Estimates, from a fitted model

Columns: ML-estimated atomic volume Ω [Å^3]; ML-estimated thermal conductivity [W/(m K)]; ML-estimated rigidity [GPa]; ML-estimated melting temperature [K]
BaRb2CSO3F, 20.1, 0.8, 14.3, 1028
LaCr2AgK4O10, 16.66, 1.1, 17.4, 1123
Rb15Pb4, 55.1, 0.58, 3.22, 660
KZn2Ru2C3.96Ba0.04Cl2O24, 16.75, 2.1, 10.5, 594
MnCl7C3NO6, 20.6, 1.6, 5.9, 405
Sr2CdH3BO3, 13.26, 1.7, 25.7, 1115
Ba3Au10Br2O17, 16.98, 2.2, 23.2, 1229
NaAlFeS3O10, 12.29, 2.7, 33.5, 941
Cs2AgBi0.29Sb0.71Br6, 35.9, 0.35, 8.9, 805
PbH3CCl3 (space group Pnma), 18.22, 0.76, 6.8, 473
Zr3Tl2Ga6, 18.87, 22, 62, 1389
NaPTe2O8, 13.40, 1.9, 33.0, 1047
InBAs2H5NO9, 10.92, 1.4, 18.9, 746
Sr4SbAsO, 28.8, 1.1, 30.9, 1701
Rb2Ge0.01Si0.99H6, 15.24, 1.4, 9.4, 608
Mn2Tl2Te3, 29.8, 0.8, 13.0, 997
ZrIr0.8Rh1.2, 16.22, 13, 99, 2165
DyCuS3, 19.64, 1.6, 29.0, 1283
NdP2Rb2S7, 27.0, 0.8, 11.2, 1059
Ga7H5SCl5, 20.2, 1.6, 8.4, 439
Rb3KMo2O8, 19.44, 1.4, 12.3, 1126
NaPb4Au10BrO18F2, 15.61, 1.6, 26.2, 1067
K2NaCoC6O6, 15.24, 2.1, 16.6, 868
NdOSb2, 23.7, 9, 28.3, 1448
Cs2ZrTi3O9 (space group P63/m, hexagonal), 14.72, 1.6, 51, 1682
V2InH3O8, 11.39, 2.5, 25.9, 896
nickel chlorostannate, 24.2, 1.4, 11.9, 674
WRh2B2C, 10.44, 16, 115, 1899
MnCr2WO7, 10.77, 3.0, 78, 1815
Li2Ge7Pt12, 15.66, 9, 41.3, 1291
CoH4P2Se4N2O6, 14.57, 1.5, 12.1, 597
Cs2Ga5F17, 14.40, 2.2, 26.2, 969